Machine-learning estimates, not calculations

compound; functional; remark; W_sep [J/m^2]
Ni (001) coating on RuSi (110); ML-predicted r2SCAN+rVV10; this method has passed no lab check, and failed one on pairs that react; 4.2